# Approximate values from a learned model for materials that may not exist

formula, theory, remark, electron injection barrier [eV]
I4/mcm CuAl2(110) on Fm-3m MgO(100), ML-r2SCAN+rVV10 with HSE06 band edges, this method failed a lab check, 2.78